Surrogate-model predictions

| formula | symmetry | case | functional | remark | result |
|---|---|---|---|---|---|
| α-quartz GeO2 | - | diffusion of interstitial Mn, q = +4 | ML-predicted r2SCAN | - | migration barrier 0.84 eV |
| Si | - | Sc_Si-H_i complex | estimated HSE06 | - | pair binding energy (> 0 is attractive) for (Sc_Si-H_i)^{×} from Sc_Si′ + H_i^{•} 1.26 eV |
| monoclinic HfO2 | - | diffusion of O-site Te via O vacancies, q = 0 | ML-estimated r2SCAN | - | migration barrier 3.39 eV |
| gallium nitride GaN | - | Si_Ga-W_Ga complex | ML-predicted HSE06 | - | pair binding energy (> 0 is attractive) for neutral pair from neutral constituents 0.13 eV |
| β-Si3N4 | - | diffusion of interstitial Ti, q = 0 | ML-predicted r2SCAN | - | migration barrier 0.5 eV |
| CaF2 | Fm-3m | N on F's site next to Sr on Ca's site | ML-HSE06 | - | pair binding energy (> 0 is attractive) for (N_F-Sr_Ca)′′ from N_F′′ + Sr_Ca^{×} 0.27 eV |
| 4H-SiC | - | Cl_Si-P_Si complex | ML-predicted HSE06 | shallow levels aren't counted | (4+/3+) CTL above the VBM 0.15 eV |
| aluminum nitride AlN | - | C_i-O_i complex | ML-predicted HSE06 | - | pair binding energy (> 0 is attractive) for (C_i-O_i)^{••••} from C_i^{••••} + O_i^{×} 1.24 eV |
| monoclinic Ga2O3 | - | Cl_O-Na_i complex | ML-predicted HSE06 | - | pair binding energy (> 0 is attractive) for neutral pair from neutral constituents -0.34 eV |
| C | Fd-3m | Cr on C's site next to Si on C's site | surrogate HSE06 | shallow levels aren't counted | (+/0) CTL above the VBM 2.49 eV |
| α-Al2O3 | R-3c | P on O's site next to interstitial Li | ML-HSE06 | - | pair binding energy (> 0 is attractive) for (P_O-Li_i)^{••} from P_O^{•} + Li_i^{•} 0.03 eV |
| alpha-quartz SiO2 | - | K_i-K_i complex | ML-predicted HSE06 | - | pair binding energy (> 0 is attractive) for (K_i-K_i)^{••} from K_i^{•} + K_i^{•} -0.95 eV |
| 2H-WS2 | P63/mmc | Si on S's site next to interstitial S | estimated HSE06 | - | pair binding energy (> 0 is attractive) for neutral pair from neutral constituents 1.15 eV |
| zircon-type ZrSiO4 | - | As_Zr-H_i complex | surrogate HSE06 | - | pair binding energy (> 0 is attractive) for Fermi energy at mid-gap 0.66 eV |
| h-BN | P6_3/mmc | La_B-Li_i complex | ML-predicted HSE06 | shallow levels aren't counted | (2+/+) CTL above the VBM 0.36 eV |
| bixbyite Y2O3 | - | diffusion of O-site As via O vacancies, q = +3 | surrogate r2SCAN | - | migration barrier 2.11 eV |